| Compound | Space group | Functional | me* [m_e] |
|---|---|---|---|
| monoclinic Sn₄Ru(NO₂)₆·H₂O | C2/c | ML-r2SCAN | 3.8 |
| BiIrS | P213 | ML-r2SCAN+rVV10 | 0.84 |
| trigonal KPrGeBr₆ | P3̄1c | ML-r2SCAN+rVV10 | 4.4 |
| trigonal MgCoO₂ | P3m1 | ML-r2SCAN | 1.58 |